| crystal | symmetry | method | remark | IP [eV] |
|---|---|---|---|---|
| (001) VCrO4 surface | I41/a | ML-r2SCAN+U | - | 6.91 |
| (010) LaDyScBO6 surface | Pc | ML-DFT-r2SCAN | 4f levels left out | 5.89 |